crystal & space group & system & method & result \\
\hline
LiYHfS$_{4}$ & Imma & temperature: 300 & ML-r2SCAN+rVV10 & mean lattice thermal conductivity with one isotope of each element at 300 K by the Boltzmann equation in r2SCAN 4.8 W/(m K) \\
RbPOF$_{4}$ & P2$_{1}$/c & temp. 300 K & ML-DFT-r2SCAN & isotopically pure lattice thermal conductivity 0.68 W/(m K) \\
NaGe$_{2}$SbS$_{6}$ & P1 & - & ML-r2SCAN+rVV10 & mean lattice thermal conductivity with one isotope of each element at 300 K by the Boltzmann equation in r2SCAN 0.89 W/(m K) \\
BaSrCdIn$_{3}$Ir$_{5}$S$_{15}$ & Pnma & temp. 300 K & ML-r2SCAN+rVV10 & isotopically pure lattice thermal conductivity 2.70 W/(m K) \\
FrRbSeO$_{3}$ & P-3m1 & temp. 300 K & ML-DFT-r2SCAN & isotopically pure lattice thermal conductivity 0.80 W/(m K) \\
Mg$_{7}$BeI$_{16}$O$_{48}$ & P2$_{1}$/c & - & ML-DFT-r2SCAN & mean lattice thermal conductivity with one isotope of each element at 300 K by the Boltzmann equation in r2SCAN 1.71 W/(m K) \\
Bi2MgRuO6 & P21/c & - & ML-DFT-r2SCAN & mean lattice thermal conductivity with one isotope of each element at 300 K by the Boltzmann equation in r2SCAN 2.82 W/(m K) \\
ordered Al$_{2}$CSe$_{0.5}$S$_{0.5}$ & P-4m2 & temp. 300 K & ML-DFT-r2SCAN & isotopically pure lattice thermal conductivity 52 W/(m K) \\